Approximate values: calculated results with some random noise added.

Next is Ta on Hf's site next to interstitial H in HfO2 (Pca21), where approximate PBE0 puts the transition level above valence band (-2/-3) at about 5.30 eV.
The approximate HSE06 prediction for the binding energy (positive if they attract) (between neutral defects) of Sr substituting for Hf next to an interstitial H atom (Sr_Hf–H_i) in monoclinic HfO2 (#14) (remark: the host may rearrange around Sr_Hf(0)) is about 4.52 eV.
In the approximate r2SCAN description of Ge migration by the vacancy mechanism in Au (Fm-3m, fcc, on Au's site, paired with a vacancy of Au), the activation energy of diffusion is 0.46 eV.
In approximate r2SCAN, the migration barrier (along [0 0 1]) associated with interstitial Ta (Ta_i) diffusion in corundum Al2O3 (2+ charge state, unpaired electrons: 1) is about 2.9 eV.
The approximate r2SCAN prediction for the segregation energy at the deepest site of iridium containing dissolved barium at 750 kelvin is -3.71 eV.
